Ag4 Co1 Ga3 O8 (R-3m)
functional: ML-r2SCAN+rVV10
predicted bandgap energy: 1.08 eV